Machine-learning estimates, not calculations

Compound; Functional; Remark; Result
Fm-3m Cu(110) on C2/c GdNbO4(010); surrogate r2SCAN+rVV10; this method failed a lab check: work of separation; work of separation (WoS) 1.1 J/m^2
C2/m Pt₃Si (101̄) with a P4/mmm CoPt (001) overlayer; surrogate r2SCAN+rVV10; -; work of separation (WoS) 3.7 J/m^2
Fm3̄m aluminum (110) with a P6̄m2 zirconium monotelluride (112̄0) overlayer; surrogate r2SCAN+rVV10; -; work of separation (WoS) 1.3 J/m^2
I4/mcm cobalt distannide (100) with a Fd3̄m LaRh₂ (111) overlayer; surrogate r2SCAN+rVV10; -; work of separation (WoS) 2.8 J/m^2
Pm3̄m TbZn (110) with a Fm3̄m lanthanum dihydride (111) overlayer; surrogate r2SCAN+rVV10; -; work of separation (WoS) 1.6 J/m^2
P4₂/mnm zinc fluoride (101) with a P6₃22 nickel nitride (101̄1) overlayer; surrogate r2SCAN+rVV10; this method failed a lab check: work of separation; work of separation (WoS) 1.3 J/m^2
Cmce BaSiN₂ (010) with a Pm3̄m TbMg (100) overlayer; surrogate r2SCAN+rVV10; this method failed a lab check: work of separation; work of separation (WoS) 1.1 J/m^2
Fmmm Cs2P3(111) on R3m KBrO3(11-20); surrogate r2SCAN+rVV10; -; work of separation (WoS) 0.5 J/m^2
F4̄3m titanium nickel tin (100) with a P4/nmm bismuth oxychloride (001) overlayer; surrogate r2SCAN+rVV10; -; work of separation (WoS) 0.6 J/m^2
Cmc2₁ Rb₂Se₃ (010) with a P4̄3m copper tantalum selenide (100) overlayer; surrogate r2SCAN+rVV10; -; work of separation (WoS) 0.8 J/m^2
P4₂/mnm manganese(II) fluoride (100) with a P4₂/nmc mercuric iodide (001) overlayer; surrogate r2SCAN+rVV10; -; work of separation (WoS) 0.2 J/m^2
Al-terminated lithium aluminate (101)–titanium (0001) interface; surrogate r2SCAN+rVV10; this method failed a lab check: a work of adhesion's change between two substrates; interfacial cleavage energy 2.6 J/m^2
Fd3̄m LuIr₂ (110) with a Pm3̄m TbZn (110) overlayer; surrogate r2SCAN+rVV10; -; work of separation (WoS) 4 J/m^2
Fd3̄m cobalt aluminate (110) with a Pn3̄m cuprous oxide (110) overlayer; surrogate r2SCAN+rVV10; -; work of separation (WoS) 1.7 J/m^2
Pnma calcium titanate (100) with a Fm3̄m calcium fluoride (110) overlayer; surrogate r2SCAN+rVV10; -; work of separation (WoS) 1 J/m^2
R3̄m RbHoSe₂ (0001) with a P6₃mc Ru₇B₃ (0001) overlayer; surrogate r2SCAN+rVV10; this method failed a lab check: work of separation; work of separation (WoS) 0.6 J/m^2